Machine-learning estimates, not calculations

When a Nb dopant on a Hf site complexed with a Re dopant on a Hf site in monoclinic HfO₂ (space group P2₁/c) is calculated with surrogate HSE06 (remark: shallow levels aren't counted), the charge-state transition level (3+/2+) referenced to the VBM is 2.37 eV.
When an O vacancy complexed with the Al self-interstitial in alpha-Al₂O₃ is calculated with estimated HSE06 (remark: shallow levels aren't counted), the charge-state transition level (0/−) referenced to the VBM is 7.27 eV.
We ran ML-HSE06 on F on O's site next to interstitial C in alpha-quartz SiO2 (space group P3221) (remark: shallow levels aren't counted) and found that its charge-state transition level (+/0) referenced to the VBM is 3.63 eV.